The numbers that follow are not calculations or measurements: all are machine-learned estimates of what the specified method would give. Some random noise has been added.

Checked the surrogate HSE06 defect-pair binding energy for the 1NN complex of a single Ti interstitial with a single Ti interstitial in bixbyite Y2O3 (remark: all defects neutral) and got 0.34 eV.
In the surrogate HSE06 description of a pair of adjacent defects in zinc-blende ZnS comprising Al occupying one Zn site and a single Ga atom replacing Zn, the pair binding energy (energy of the isolated neutral defects minus that of the neutral pair) is about 0.4 eV.
Our surrogate HSE06 estimate of the pair binding energy for crystalline InGaZnO4, with Ga and Zn ordered in rows containing a single O vacancy and the Ag-on-Zn substitution as nearest neighbours (remark: all defects neutral) is 2.9 eV.
Evaluating the neutral-state binding energy for Li on the Al sublattice and the Ti interstitial in adjacent positions in the θ-Al2O3 lattice with surrogate HSE06 gives 10.09 eV.
Here the pair binding energy for substitutional H on the F site and an extra Ag atom between lattice sites side by side in CaF2 (Fm-3m) (remark: all defects neutral) is given by surrogate HSE06 as 4.8 eV.
Modelling the nearest-neighbour configuration of substitutional N on the O site and B at a site normally held by Ge in GeO2 (P42/mnm) with surrogate HSE06, one finds that the neutral complex binding energy is 0.7 eV.
For one W atom in an interstitial position next to Fe at an interstitial site in hafnon, HfSiO4 (remark: all defects neutral), the pairwise binding energy at the surrogate HSE06 level of theory is 0.6 eV.
With surrogate HSE06, the defect-defect binding energy for Ag at an interstitial site paired with Re on the In sublattice at nearest-neighbour distance in zinc-blende InP (remark: all defects neutral) is about 0.68 eV.
Surrogate HSE06 puts the pairwise binding energy for one Mo atom in an interstitial position as a nearest neighbour of substitutional W on the Al site in zinc-blende AlAs (remark: all defects neutral) at about 1.45 eV.
If surrogate HSE06 is used for SnO (P4/nmm) with Au at an interstitial site sitting right next to the Pt interstitial, the resulting neutral-pair binding energy is about 0.72 eV.
What does surrogate HSE06 give for the pair stabilization energy (energy saved by combining two neutral defects into a neutral complex) of B substituting for Zn in the first coordination shell of an interstitial Cl atom in ZnS (F-43m)? about 3.6 eV.
Modelling an interstitial Hf atom in the first coordination shell of a single Zr atom replacing Ga in GaAs with surrogate HSE06, one finds that the binding energy (drop in energy from two distant neutral defects to one neutral pair) is 1.54 eV.
Our surrogate HSE06 estimate of the neutral-pair binding energy for a vacant La site immediately neighbouring substitutional Ge on the La site in La2O3 (P-3m1) is about 4.33 eV.
